Surrogate-model predictions

{"formula": "wurtzite AlN", "sg": "P63mc", "case": "Al vacancy and interstitial Na side by side", "xc": "ML-estimated HSE06", "reaction energy gain for v_Al(-3) + Na_i(+1) → v_Al–Na_i(-2) [eV]": 3.7}
{"formula": "HfZrO4", "sg": "Pc", "case": "single Li atom replacing Zr immediately neighbouring Ta on the Zr sublattice, an ordered alloy", "xc": "ML-estimated HSE06", "complex binding energy for total charge -3 [eV]": 0.14}
{"formula": "alpha-quartz SiO2", "case": "O interstitial beside a Cu_i interstitial", "xc": "ML-estimated HSE06", "charge-conserving binding energy for Cu_i(+2) + O_i(0) → Cu_i–O_i(+2) [eV]": 0.51}
{"formula": "h-BN", "sg": "P63/mmc", "case": "C substituting for N next to one Li atom in place of a host B atom", "xc": "ML-estimated HSE06", "stabilization energy of the pair in C_N(-1) + Li_B(-2) → C_N–Li_B(-3) [eV]": -2.4}
{"formula": "C", "sg": "Fd-3m", "case": "B at a C site next to F substituting for C", "xc": "ML-predicted HSE06", "equilibrium binding energy at mid-gap [eV]": 3}
{"formula": "silicon", "case": "arsenic at a silicon site next to a cadmium atom occupying a silicon site", "xc": "ML-estimated HSE06", "pair binding energy at total charge -1 [eV]": 1.36}
{"formula": "CaF2", "sg": "Fm-3m", "case": "O on F's site next to Ti on Ca's site", "xc": "ML-estimated HSE06", "binding energy (positive if they attract) (between neutral defects) [eV]": 3.52}
{"formula": "ZB InP", "case": "Sn in place of one In atom next to Y substituting for In", "xc": "estimated HSE06", "binding energy for all-neutral constituents [eV]": 0}